Estimates, from a fitted model

For each compound: ML-estimated Debye temperature [K]; ML-estimated incompressibility [GPa]; ML-estimated melting point [kelvin]
Ba1 Cu1 Er1 Ga1 O5 | 400, 120, 1811
LaAgFe4 [F-43m] | 262, 94, 1332
Cr0.02Cu0.38LaTe2 | 207, 55, 1520
Ga2 Ir5 Lu1 | 272, 241, 2001
Y4B | 264, 53, 1456
HfCoBi | 284, 134, 1724
GdBiTeSeO [P4/nmm] | 185, 55, 1376
Re3Ge6.8Ga0.2 | 429, 174, 1572
B3 Mo2 | 792, 308, 2735
Ge1 Pt3 | 237, 229, 1450
Ca2 Mn2 P3 | 367, 64, 1585
Al2 As2 Sr1 | 340, 61, 1706
MgZn0.75Cu0.25AsF [P4/nmm] | 342, 71, 1284
Ce2 In1 Nb2 | 204, 77, 1500
B1 Zr2 | 416, 133, 2115
Ge3 Pr1 Ru1 | 295, 103, 1463
Ge3 La1 Pd1 | 278, 95, 1374
GaCuSn2Rh4 [F-43m] | 296, 184, 1594
Cu1 Ge2 Mn2 Ni1 | 359, 101, 1128
C2 Mg1 Ni1 | 535, 126, 1440
Ba1 Cu1 Mn1 P2 | 329, 63, 1457
MgTi0.7Ge0.3O3 | 674, 163, 1802
Co0.73Ir0.27Te2 [P-3m1] | 224, 63, 1293
NaZn2W2O10H3 | 333, 59, 934